## In₀.₁₂₅Al₀.₆₈₇₅Ga₀.₁₈₇₅As/germanium interface grown on InP(001)
ML-HSE06 + spin-orbit coupling results
remark: this method failed a lab check
hole barrier from the first layer into the second: -0.94 eV